Machine-learning estimates, not calculations

| compound | theory | remark | work of separation W_sep [J/m2] |
|---|---|---|---|
| Im-3m Ta(110) on Pnma YScO3(100) | ML-predicted r2SCAN+rVV10 | this method failed a lab check: work of separation | 2.19 |
| Cmcm ScGe(001) on R-3c Ni3C(10-14) | ML-predicted r2SCAN+rVV10 | - | 3.7 |
| P-3m1 CaMg2Sb2(0001) on Pn-3m SiC2N4(111) | ML-predicted r2SCAN+rVV10 | - | 1.05 |
| P-3m1 Co2AlSi2 (0001)/P6_3/mmc InSe (0001) interface | ML-predicted r2SCAN+rVV10 | this method failed a lab check: work of separation | 0.33 |
| Fm-3m Pt (111)/I4/mmm NbPd3 (112) interface | ML-predicted r2SCAN+rVV10 | - | 4.88 |
| Im-3m Ta (110)/Pm-3m NdCd (100) interface | ML-predicted r2SCAN+rVV10 | - | 2.89 |
| C2/m NbTe2 (20-1)/Cmc2_1 K2S3 (110) interface | ML-predicted r2SCAN+rVV10 | this method failed a lab check: work of separation | 0.27 |
| Pm-3m PrB6(111) on P63/m Ba4Ta2O9(0001) | ML-predicted r2SCAN+rVV10 | this method failed a lab check: work of separation | 0.62 |
| Pm-3m PdCu3 (111)/Pm-3m TmTl (111) interface | ML-predicted r2SCAN+rVV10 | - | 2.66 |
| P4/mcc NbTe4 (111)/P2_12_12_1 BaSiO3 (001) interface | ML-predicted r2SCAN+rVV10 | this method failed a lab check: work of separation | 0.31 |
| Pm-3m ZrRu (110)/P4/mmm CuAu (101) interface | ML-predicted r2SCAN+rVV10 | - | 3.38 |
| Pbcn Mo2C(010) on P-3m1 HfTe2(0001) | ML-predicted r2SCAN+rVV10 | - | 1.47 |
| P63/m Nb3Te4(10-10) on Pnma CaTiO3(010) | ML-predicted r2SCAN+rVV10 | this method failed a lab check: work of separation | 0.99 |
| TaSi2 (0001) (C40 type) with an Ir (111) overlayer | ML-predicted r2SCAN+rVV10 | this method has passed no lab check, and failed one on pairs that react | 4.99 |
| P6_3/mmc Nb2GaC (0001)/C2/m Nb6C5 (11-1) interface | ML-predicted r2SCAN+rVV10 | - | 4.2 |
| P6_3mc AlN (10-10)/I4/mmm Cs2HgO2 (110) interface | ML-predicted r2SCAN+rVV10 | - | 1.39 |